Machine-learning estimates, not calculations

Formula & Symmetry & Case & Theory & Result \\
\hline
polar orthorhombic HfO2 & Pca21 & In on Hf's site next to a vacancy of O & ML-estimated HSE06 & binding energy for all-neutral constituents 4.03 eV \\
α-Al2O3 & - & F substituting for O and a single Be interstitial side by side & ML-predicted HSE06 & energy gain upon F_O(-1) + Be_i(0) → F_O–Be_i(-1) 1.32 eV \\